Output of a DFT surrogate for possibly hypothetical materials (not simulated directly)

When CaSnO3/BaSn0.25Ti0.75O3 on Ba0.5Sr0.5Hf0.75Ti0.25O3(001) is calculated with an ML model of a dielectric-dependent hybrid+SOC (remark: this method failed a lab check), the ΔE_v (CaSnO₃ relative to BaSn₀.₂₅Ti₀.₇₅O₃) is -0.74 eV.